Task: estimate the ML-r2SCAN meta-GGA result for cadmium cobalt arsenide (CdCo<sub>2</sub>As<sub>2</sub>) (I4/mmm).
Answer: log moment slope with log volume 2.34

Q: What does ML-r2SCAN+rVV10 give for chromium indium iron telluride (Cr<sub>2</sub>In<sub>3</sub>Fe<sub>4</sub>Te<sub>12</sub>) (C2/m)?
A: The log moment slope with log volume is 0.39.

Task: estimate the ML-r2SCAN+rVV10 result for CsEuAsSe3 (P21/c).
Answer: log moment slope with log volume 0.02

Task: estimate the ML-r2SCAN meta-GGA result for iron manganese aluminum carbide (FeMnAlC) (P-3m1).
Answer: log moment slope with log volume 1.24

Q: What does ML-r2SCAN meta-GGA give for Mn<sub>2</sub>Al<sub>2</sub>Ni<sub>6</sub>Ir<sub>4</sub>Pt<sub>5</sub> (I4/mmm)?
A: The log moment slope with log volume is 0.82.

Q: What does ML-r2SCAN+U give for Cu<sub>4</sub>GeO<sub>8</sub> (P-1)?
A: The log moment slope with log volume is 0.06.

Q: What does ML-r2SCAN meta-GGA give for CrRh intermetallic (P4/mmm)?
A: The log moment slope with log volume is 1.41.

Q: What does ML-r2SCAN meta-GGA give for Cs<sub>2</sub>LiMn(InN)<sub>6</sub> (P2<sub>1</sub>/c)?
A: The log moment slope with log volume is 0.29.

Q: What does ML-r2SCAN+U+rVV10 give for Fe3Sb2O4Cl4 (Cmce)?
A: The log moment slope with log volume is 0.05.

Task: estimate the ML-r2SCAN meta-GGA result for Eu<sub>2</sub>SiS<sub>3</sub>Cl<sub>2</sub> (I4/m).
Answer: log moment slope with log volume 0.03

Task: estimate the ML-r2SCAN meta-GGA result for IrRu<sub>5</sub> intermetallic (Cmmm).
Answer: log moment slope with log volume 7.98

Q: What does ML-r2SCAN+U give for magnesium cobalt iron oxide (Mg<sub>3</sub>CoFe<sub>8</sub>O<sub>16</sub>) (I-42d)?
A: The log moment slope with log volume is 0.08.

Task: estimate the ML-r2SCAN meta-GGA result for K3Eu(VO4)2 (P1).
Answer: log moment slope with log volume 0.09

Q: What does ML-r2SCAN meta-GGA give for LaFe2Pt2 (I4/mmm)?
A: The log moment slope with log volume is 0.47.

Task: estimate the ML-r2SCAN+U result for barium terbium manganese oxide (BaTb<sub>2</sub>MnO<sub>5</sub>) (Immm) (remark: 4f moments left out).
Answer: log moment slope with log volume 0.09

Task: estimate the ML-r2SCAN+U result for Ag2Ni3(PO4)2(OH)2 (C2/m).
Answer: log moment slope with log volume 0.01

Task: estimate the ML-r2SCAN meta-GGA result for Ni<sub>6</sub>AgGa intermetallic (P4/mmm).
Answer: log moment slope with log volume 1.19

Task: estimate the ML-r2SCAN meta-GGA result for magnesium thulium rhenium oxide (Mg<sub>2</sub>TmReO<sub>6</sub>) (Fm-3m) (remark: 4f moments left out).
Answer: log moment slope with log volume 0.19

Task: estimate the ML-r2SCAN meta-GGA result for W2Fe5GeB2 (P4/mbm).
Answer: log moment slope with log volume 6.04

Task: estimate the ML-r2SCAN meta-GGA result for Re<sub>12</sub>IrOs<sub>2</sub>Rh intermetallic (P4/mmm).
Answer: log moment slope with log volume 6.43

Q: What does ML-r2SCAN meta-GGA give for Y<sub>21</sub>Ti<sub>4</sub>In<sub>9</sub>Co<sub>2</sub> intermetallic (P-1)?
A: The log moment slope with log volume is 1.35.

Task: estimate the ML-r2SCAN+U result for MnAs<sub>2</sub>O<sub>6</sub> (P-31m).
Answer: log moment slope with log volume 0.03

Task: estimate the ML-r2SCAN meta-GGA result for In2Ge4B3Mo3Pt (Cmcm).
Answer: log moment slope with log volume 2.86

Q: What does ML-r2SCAN+U give for InV(AsO<sub>4</sub>)<sub>2</sub> (Fdd2)?
A: The log moment slope with log volume is 0.13.